| Compound | Symmetry | Case | Theory | Remark | Result |
|---|---|---|---|---|---|
| InO₄Ru | I4₁md, No. 109 | - | ML-DFT (r2SCAN) | - | estimated energy gap 0.33 eV |
| HfGe2N4 | Cmcm | - | ML-DFT (r2SCAN) | - | G 138 GPa |
| amorphous Si1O0.44N1.04 on Ge | - | - | ML-r²SCAN with hybrid band edges, after melting in r²SCAN | this method failed a lab check | ΔE_c (Si₁O₀.₄₄N₁.₀₄ relative to Ge) 3.11 eV |
| ordered Mg₀.₅Cd₀.₅AlInTe₄ | P3̄m1, No. 164 | migration of the magnesium interstitial, ion charge: 2, path: the easiest | ML-HSE06 on a learned potential's paths | - | migration energy 0.77 eV |